# Values estimated by a neural network for real and hypothetical materials (not first-principles results)

Calculations on cubic La(111)/TaGe$_{2}$(0001) with ML-r²SCAN+rVV10 yield a shortest distance across of 2.84 Å.